Fe₃SbN [P4̄m2] / ML-DFT-r2SCAN / compression modulus 123 GPa